Surrogate-model predictions

ML-HSE06 gives a complex of a carbon atom occupying a zinc site and copper substituting for zinc in wurtzite ZnO an energy released by the reaction C_Zn(0) + Cu_Zn(0) → C_Zn–Cu_Zn(0) of 0.8 eV.
surrogate HSE06 predicts that O on the Ge sublattice in the first coordination shell of the Ga_Ge substitutional defect in diamond-cubic Ge in Fd-3m (remark: shallow levels aren't counted) has a depth of the +1/0 level below the CBM of 0.31 eV.
estimated HSE06 gives substitutional Sn on the C site directly beside Al substituting for Si in 4H-SiC a binding energy of the -1 complex of -0.12 eV.
surrogate HSE06 predicts that a single Ti atom replacing Mg in the first coordination shell of a single Ni interstitial in MgO in Fm-3m has a neutral-state association energy of 0.58 eV.
estimated HSE06 gives a Ni_C substitution paired with interstitial Na in C in Fd-3m a binding energy of the complex formed via Ni_C(0) + Na_i(+1) → Ni_C–Na_i(+1) of 0.85 eV.
ML-predicted HSE06 predicts that the Y_In-Cr_i pair in bixbyite In2O3 has a reaction energy gain for Y_In(0) + Cr_i(0) → Y_In–Cr_i(0) of 0.1 eV.
surrogate HSE06 gives the C_i-Mn_i pair in α-Al2O3 a complex binding energy for total charge -1 of 2.69 eV.
estimated HSE06 predicts that H at an interstitial site directly beside an extra Li atom between lattice sites in HfO2 in Pca21 has a binding energy evaluated at the host's own trapped hole's level of -0.07 eV.
ML-r2SCAN gives migration of interstitial Mn in AlN in P63mc (wurtzite, charge +1) a hopping barrier for long-range diffusion of 2.61 eV.
estimated HSE06 gives a single Te atom replacing S immediately neighbouring Be at a site normally held by Zn in sphalerite (ZnS) a binding energy, neutral complex from neutral partners of 0.34 eV.
ML-estimated r2SCAN predicts that Hf interstitial carrying total charge 0 in orthorhombic YF3 has a migration enthalpy of 1.2 eV.
ML-HSE06 predicts that the Cu-on-In substitution adjacent to Re at a site normally held by In in CuAu-I ordered InGaAs2 in P-4m2 (an ordered alloy) has a binding energy of the complex formed via Cu_In(-1) + Re_In(+1) → Cu_In–Re_In(0) of 0.82 eV.
surrogate HSE06 predicts that a vacancy on the Zr sublattice immediately neighbouring an empty Zr lattice site in zircon-type ZrSiO4 (remark: shallow levels aren't counted) has a transition level above valence band (-4/-6) of 2.82 eV.
ML-HSE06 gives interstitial S atoms with charge -2 in zinc-blende CdTe a migration enthalpy of 1.08 eV.
ML-HSE06 predicts that the Pd-on-Si substitution with interstitial Na as its nearest neighbour in Si-I has a complex binding energy, Pd_Si(0) + Na_i(+1) → Pd_Si–Na_i(+1) of 0.24 eV.
estimated HSE06 gives a nearest-neighbor pair of zinc on the hafnium site and germanium at a hafnium site in HfZrO4 in Pc (an ordered alloy) (remark: shallow levels aren't counted) a transition level for -1/-2 relative to the VBM of 1.28 eV.
ML-HSE06 predicts that a nearest-neighbor pair of beryllium replacing a silicon atom and aluminum in place of one silicon atom in alpha-quartz SiO2 in P3221 has a binding energy with the Fermi level at the conduction band's bottom of -2.1 eV.
ML-HSE06 predicts that the V_O-V_O complex in monoclinic ZrO2 has an equilibrium binding energy at mid-gap of -0.45 eV.
ML-estimated HSE06 gives a C atom occupying a La site next to Ga on the La site in rhombohedral LaAlO3 in R-3c (remark: shallow levels aren't counted) a transition level above valence band (+2/+1) of 0.47 eV.
ML-HSE06 predicts that the nearest-neighbour configuration of one N atom in place of a host O atom and the Si monovacancy in orthorhombic Si2N2O has a binding energy evaluated at the valence band's top of 3.54 eV.
surrogate HSE06 gives a Be_W substitution next to O at a S site in 2H-WS2 in P63/mmc a binding energy of the neutral pair of 0.38 eV.
surrogate HSE06 gives the interstitial S atom in the 0 charge state in ZnTe in F-43m (zinc-blende) a long-range migration barrier of 0.65 eV.
surrogate HSE06 gives a complex of one Na atom in an interstitial position and the P_In substitutional defect at nearest-neighbour separation in zinc-blende InP in F-43m (remark: shallow levels aren't counted) a ε(+2/+1) referenced to the valence band edge of 0.51 eV.
ML-estimated HSE06 predicts that the Y_Ga-V_Ga pair in alpha-GaN has a complex binding energy with E_F at the conduction band's bottom of 0.57 eV.